Estimates, from a fitted model

Table. ML-estimated energy of formation [eV/atom].
PdAu<sub>8</sub> -0.04
Nb<sub>2</sub>Pt -0.42
Rb<sub>2</sub>CdF<sub>4</sub> (I4/mmm, no. 139) -2.8
PF<sub>3</sub> -2.4
P<sub>3</sub>Pt -0.57
Rb<sub>2</sub>Hf<sub>6</sub>O<sub>13</sub> -3.6
AgTlS<sub>2</sub> -0.19
Cs<sub>2</sub>RbLuBr<sub>6</sub> -2.2
GaClO -1.9
GdLa<sub>3</sub>(BO<sub>3</sub>)<sub>4</sub> -3.4
BiS<sub>0.37</sub>Se<sub>0.63</sub>I -0.38
BaNa<sub>2</sub>Ni<sub>3</sub>O<sub>7</sub> -1.6
AuSn<sub>3</sub> -0.11
ErCr 0.06
NiPt4 -0.03
Ni<sub>2</sub>AgAl -0.29
In<sub>3</sub>CrO<sub>6</sub> -2.0
CsB<sub>6</sub> -0.13
EuRe<sub>3</sub>P<sub>5</sub> -0.62
Cs(AgTe)<sub>2</sub> -0.53
NdP<sub>5</sub> (P2<sub>1</sub>/m, no. 11) -0.66
KFeI<sub>4</sub> -0.79
Na2PtCl6 -1.3
Ca2O -2.1